Surrogate-model predictions

- orthorhombic Nb₅B₆(010) on body-centered cubic Li(100): surrogate r2SCAN+rVV10 interface separation energy 2.15 J m⁻²
- cubic Na₂S(111) on tetragonal BaTiO₃(210): surrogate r2SCAN+rVV10 interface separation energy 0.9 J m⁻²
- I4/mmm In(110) on P42/mnm Ti2N(110): surrogate r2SCAN+rVV10 interface separation energy 3.17 J m⁻²
- W₂B(101) (CuAl2 type)/Li(110) interface: surrogate r2SCAN+rVV10 (remark: this method has passed no lab check, and failed one on pairs that react) work of interfacial separation per unit area 2.6 J m⁻²
- tetragonal CrO₂(100) on cubic CrN(100): surrogate r2SCAN+rVV10 (remark: this method failed a lab check: work of separation) interface separation energy 1.83 J m⁻²
- TiAl(101) on LiTaO3(11−20) (lithium niobate structure): surrogate r2SCAN+rVV10 (remark: this method failed a lab check: a work of adhesion's change between two substrates) work of interfacial separation per unit area 2.08 J m⁻²
- hexagonal Tc(0001) on orthorhombic ZrTe₅(010): surrogate r2SCAN+rVV10 interface separation energy 1.42 J m⁻²
- P63/mmc Cd(10-10) on Pmc21 AlGaN2(100) [wurtzite (11-20)]: surrogate r2SCAN+rVV10 (remark: this method failed a lab check: work of separation) interface separation energy 1.13 J m⁻²
- Pm-3m LaSn3(100) on I41md TaP(001): surrogate r2SCAN+rVV10 interface separation energy 3.68 J m⁻²
- face-centered cubic Rh(110) on β-Co(111): surrogate r2SCAN+rVV10 interface separation energy 4.4 J m⁻²
- Cu(111) on KCl(001) (rock salt structure): surrogate r2SCAN+rVV10 (remark: this method failed a lab check: a work of adhesion's change between two substrates) work of interfacial separation per unit area 0.37 J m⁻²
- Fm-3m TiC(100) on Fm-3m HfO2(110): surrogate r2SCAN+rVV10 (remark: this method failed a lab check: work of separation) interface separation energy 1.24 J m⁻²
- hexagonal Pt₂B(0001) on γ-Li₃PO₄(100): surrogate r2SCAN+rVV10 (remark: this method failed a lab check: work of separation) interface separation energy 0.82 J m⁻²
- β-DyH₂(110) on hexagonal Ti₂AlC(0001): surrogate r2SCAN+rVV10 interface separation energy 2.26 J m⁻²
- tetragonal Nb₅Ge₃(101) on orthorhombic CaNb₂O₄(010): surrogate r2SCAN+rVV10 (remark: this method failed a lab check: work of separation) interface separation energy 1.42 J m⁻²
- rhombohedral Ti₅Al₂C₃(0001) on rhombohedral BaNiF₆(112̄0): surrogate r2SCAN+rVV10 (remark: this method failed a lab check: work of separation) interface separation energy 5.94 J m⁻²